| Formula | Space group | Case | Functional | Remark | Result |
|---|---|---|---|---|---|
| Sr₃In₂Si₂ | Immm | - | ML-r2SCAN meta-GGA | without LO-TO splitting | highest Γ-point phonon frequency 304 cm-1 |
| Ga₂SbP | P-4m2 | P antisite on the Ga site | ML-r²SCAN+rVV10 with HSE06 band edges | further charges may be stable | ε(+/0) − Ev 0.44 eV |
| ScRu2Mg | Fm-3m | - | ML-r2SCAN meta-GGA | - | plasma energy ħω_p 6.16 eV |
| Ba₃Ni₂P₄(510) | C2/m | - | ML-r2SCAN meta-GGA | - | γ_surf 0.62 J/m² |
| amorphous Si96Co4 oxynitride with 17% N | - | - | ML-r²SCAN+rVV10 | a learned potential made the glass | volumetric mass density 2.46 g/cm^3 |
| glassy Nb₀.₅Ti₀.₃₈Si₀.₀₆W₀.₀₆O₂.₃₁ | - | - | ML-r²SCAN+rVV10 | a learned potential made the glass | formation energy relative to the pure elements -2.96 eV atom⁻¹ |
| Ba₂₄Zr₅VO₃₆ | P-1 | - | ML-r2SCAN meta-GGA | - | ΔEf -3.09 eV atom⁻¹ |
| tetragonal CuInS₂ (101)/monoclinic HfSe₃ (001) interface | - | - | ML-r²SCAN+rVV10 | this method failed a lab check | work of interfacial separation 0.25 J/m² |
| La₃RuIn₃Ge₂ | P-62m | - | ML-r2SCAN meta-GGA | - | G 42.1 GPa |
| Si₁₃H₁₃RuNO₆ | I-42d | - | ML-r²SCAN+rVV10 | - | effective mass of a hole (m*h) 8.6 m₀ |
| Ti₃C | R-3 | - | ML-r2SCAN meta-GGA | - | G 67 GPa |
| Ta (110) on top of RuB₂ (210) | - | - | ML-r²SCAN+rVV10 | this method failed a lab check | work of separation (WoS) 4.79 J/m² |
| Ti₂MoRu₂WO₁₂(111) | P4bm | - | ML-r2SCAN meta-GGA | - | γ_surf 1.35 J/m² |
| amorphous Ge39In35Ga14Sn12 oxide | - | - | ML-r²SCAN+rVV10 | a learned potential made the glass | volumetric mass density 5.68 g/cm^3 |
| P in the Ni matrix (T = 500 K) | - | - | ML-r2SCAN meta-GGA | - | free energy of solute segregation to grain boundaries -1.06 eV |
| glassy Se₀.₆₈H₀.₂₆O₀.₀₆ (density 2.255 g/cm³) | - | - | ML-r²SCAN+rVV10 | a learned potential made the glass | formation energy relative to the pure elements 0.01 eV atom⁻¹ |
| Ti₃C₂Cl₂/ML WSSe (Se side down) | - | - | ML-r²SCAN+rVV10 with HSE06 band edges | this method failed a lab check | n-type barrier height 1.35 eV |
| Fe (110) on top of Al-terminated Ti₃AlC₂ (0001) | - | - | ML-r²SCAN+rVV10 | this method failed a lab check | work of separation (WoS) 3.89 J/m² |
| C | P6₃/mmc | isolated Ir solute atom | ML-r²SCAN+rVV10 | - | solution energy referenced to the solute's elemental chemical potential 5.61 eV |
| Rh (111) on top of V₂C (111) | - | - | ML-r²SCAN+rVV10 | this method failed a lab check | work of separation (WoS) 4.56 J/m² |
| Al0.5625Ga0.4375As0.625P0.375/Ge on Si(001) | - | - | ML-HSE06+SOC | this method failed a lab check | Ec(Ge) - Ec(Al₀.₅₆₂₅Ga₀.₄₃₇₅As₀.₆₂₅P₀.₃₇₅) 0.13 eV |
| Sr₄As₆N₁₂S | Cm | - | ML-HSE06 hybrid DFT | - | ε_inf 4.24 |
| LiZrAgF₇ | C2/c | - | ML-r²SCAN and HSE06 | - | static k value 8.8 |
| La2Pb2Sb2P3H | P21 | - | ML-r2SCAN meta-GGA | - | mean κ_lat at 300 K with no phonon–isotope scattering (r2SCAN phonon BTE) 1.92 W m-1 K-1 |